* Al(111)–1L-PdSe2 interface: ML-r2SCAN+rVV10 with HSE06 band edges (remark: this method failed a lab check) n-type barrier height 0.9 eV
* Mg0.6Hf0.4O0.85N0.37 in contact with GaN: ML-r2SCAN with hybrid band edges (remark: a learned potential made the glass; this method failed a lab check) conduction band discontinuity ΔEc (positive if higher in Mg0.6Hf0.4O0.85N0.37) 1.0 eV
* layered LiNbO2(0001)/tetragonal HgCdTe2(100) [zincblende (110)] heterostructure: ML-r2SCAN+rVV10 with HSE06 band edges valence band discontinuity ΔEv (positive if higher in LiNbO2) 0.8 eV
* Fr10Na2Ca3Mn2H22 in P-1: ML-r2SCAN meta-GGA mh* 15 m_e